Estimates, from a fitted model

For each compound: ML-estimated ΔH_f [eV/atom]; ML-estimated volume per atom V₀ [Å³]; ML-estimated melting temperature [K]; ML-estimated bulk modulus B [GPa]; ML-estimated Vickers hardness [HV]
LiNdH4: -0.58 10.12 1100 51 410
Cs3Sb1.93Bi0.07Br9: -1.31 38.0 940 13 56
Cu2SO3: -0.92 12.86 870 51 310
FeIO (C2/m): -1.06 21.1 1100 36 315
Cs3Se4 (Fd-3m): -1.02 39.1 760 15 83
Eu2OS2: -2.59 20.2 1800 80 362
ZnP: -0.30 17.48 1200 80 530
Fe2W3O8: -1.85 11.21 1700 150 791